These notes report only estimates from a machine-learned model of what the named methods would give, not calculations or measurements. Some random noise has been added.

ML-predicted r2SCAN meta-GGA puts the work of separation for the In(101)/TaN-terminated Ta2N(11-21) stack with chromium at 0.73 monolayer coverage between the layers (remark: not checked against measurements) at 2.5 J/m².
This section concerns Al on Ge's site next to Al on Ge's site in zinc-blende SiGe (F-43m, an ordered alloy), whose pairing energy (positive = bound) for neutral pair from neutral constituents in ML-predicted HSE06 hybrid DFT is about 0.4 eV.
With ML-predicted r2SCAN meta-GGA, the work of separation (relaxed, with the impurity staying on whichever surface gives the lower energy) for In(101) on VB(111) with an amount of carbon equivalent to 1.11 ML between them (remark: not checked against measurements) is 0.30 J/m².
The ML-predicted r2SCAN meta-GGA functional places the best-site segregation energy (interface minus semiconductor interior) for a single aluminum interstitial at the SiGe(001) face beneath a layer of Ni2Si (Co2Si type) (remark: an idealized interface) at -3.2 eV.
Entry for the (Cu$_{i}$–H$_{O}$) defect complex in baddeleyite (ZrO$_{2}$): ML-predicted HSE06 hybrid DFT binding energy E$_{b}$ (energy cost of separating the pair) for neutral defects = about 2.7 eV.
The ML-predicted r2SCAN meta-GGA dopant segregation energy (positive if the dopant prefers the semiconductor interior to every interface site) for substitutional magnesium on the Si site at the junction of Zn and Si(111) (remark: an idealized interface) is -1.70 eV.
For the segregation energy (best interface site versus semiconductor bulk, negative values favour pile-up) for beryllium on the Ge sublattice located at the Ge(001)/Ni2Si (Co2Si type) boundary (remark: an idealized interface), the ML-predicted r2SCAN meta-GGA value is -1.24 eV.
Estimated binding energy (positive if they attract) (between neutral defects) for Au(Si)–Sc(i) in zinc blende SiGe (an ordered alloy) (ML-predicted HSE06 hybrid DFT): 1.8 eV.
What does ML-predicted HSE06 hybrid DFT give for the trapping energy (energy released when the neutral cluster binds one more neutral interstitial) of the Cr_i defect bound to the dopant-decorated vacancy TeV in Si? 2.9 eV.
Going by ML-predicted HSE06 hybrid DFT, the binding energy of the complex (positive = bound) for neutral defects for the Y(Ge)-Zn(Si) complex in zinc-blende GeSi (compositionally ordered alloy) should be about 1.62 eV.
The table lists the ML-predicted r2SCAN meta-GGA segregation energy (energy change on moving the dopant from inside the semiconductor to its most stable interface site) for an interface between PtGe and Si(111) containing an extra niobium atom between lattice sites (remark: an idealized interface) as -1.51 eV.
The ML-predicted r2SCAN meta-GGA prediction for the best-site segregation energy of an interface between TiSi and SiGe(001) containing scandium at an interstitial site (remark: an idealized interface) is about -2.51 eV.
Modelling Cd(0001) on CoSi(110) with 7.4 atoms/nm² of phosphorus trapped beneath the film (remark: this method has passed no lab check, and failed one on pairs that react) with ML-predicted r²SCAN+rVV10, one finds that the relaxed separation work is 0.8 J/m².
For the complex formed when one sodium atom in an interstitial position joins the Sb2V complex in diamond cubic Si (Fd-3m), the ML-predicted HSE06 hybrid DFT trap binding energy (last interstitial only, all species neutral, positive if trapped) is 2.0 eV.
Entry for the vacancy-yttrium pair (V_W–Y_W) in 2H-WS2: ML-predicted HSE06 hybrid DFT binding energy (positive if they attract) (between neutral defects) = 0.3 eV.
The value we adopt for the ML-predicted r2SCAN meta-GGA relaxed work of adhesion of a film of In(101) on Al-terminated Ti2AlN(0001) with nitrogen at a coverage of 0.71 ML at the interface (remark: not checked against measurements) is about 0.74 J/m².
